Estimated by a model fitted to DFT

{"compound": "Hf(10-10) (P6₃/mmc)/K₃Sb(0001) (P6₃/mmc)", "method": "estimated r2SCAN+rVV10", "remark": "this method failed a lab check: work of separation", "work of separation [J/m²]": 0.84}
{"compound": "I4/mmm TiGa3(001) on C2/m In2Si2O7(110)", "method": "estimated r2SCAN+rVV10", "remark": "this method failed a lab check: work of separation", "work of separation [J/m²]": 2.07}